Surrogate-model predictions (not simulated directly).

## Ba2CuPO (P21/m)
ML-r2SCAN+rVV10 results
mean electron effective mass: 0.7 electron masses

## ErVO4 (I41/a), interstitial Cl
an ML model of the study of a defect (r2SCAN, against HSE06's band edges) results
remark: further charges may be stable
defect's formation energy in mid-gap, under the growth that favours it: 5.6 eV